Output of a DFT surrogate (not simulated directly):

crystal; functional; interfacial energy per unit area (γ_int) [J/m²]
WSi2–diamond(001) interface; ML-r2SCAN meta-GGA; 4.58
CoSn2–Ga2AsSb(001) interface; ML-r2SCAN meta-GGA; 0.58